Estimates, from a fitted model

# ML-estimated band gap [eV]; ML-estimated bulk modulus [GPa]
Gd2.91Yb0.09WO6Cl3, 3.68, 110
Ge0.01Si0.99C, 2.83, 220
HgSb2Se4, 1.05, 30
NdBSeO2, 3.27, 51
Cd(NCSe)2, 3.62, 13
I-42m Cu2HgSn0.5Sr0.5Se4, 0.79, 57
Sr0.25Ba0.75AgP, 1.07, 55
cubic Ni0.4Mn0.6Al2O4 (Fd-3m), 3.95, 210
Fm-3m Ar0.85Au0.15, 6.27, 7.2
K4FeHC2O8, 2.95, 41
AgSb2I7, 1.87, 15
Cs2Ag2HgSb2Se6, 1.63, 21
Ba0.02Ca0.98La2S4, 2.72, 69
Zr0.1Re0.9Br4, 1.36, 12
Se0.96La0.04, 1.67, 17
Cs3B5H2O10, 6.33, 28
Rb4SnI6, 2.91, 10
In0.5Ga0.5Bi2S4Cl, 1.53, 41
Ba2P4(TeO6)3, 4.60, 46
FeIn2As4Se10, 1.13, 32
K0.2Na1.8F, 3.71, 26
LiAl0.95Ga0.05O2, 7.48, 90
Sr3AlP3, 1.58, 49
cubic AlSb0.95As0.05 (F-43m), 1.61, 58
In2Ga3Te7Ag5S3, 1.39, 44
Ca3Ti2O5F4, 3.57, 100
I222 BaAg2Si0.7Ge0.3S4, 2.29, 48
AsO19P6Yb, 4.62, 49
VNi0.5Co1.5Se4, 0.19, 62
Ba5In4Te3.8Se7S0.2, 1.88, 33
Rb2PtBr6, 1.81, 14
orthorhombic CaCdSiS4 (Ama2), 3.58, 47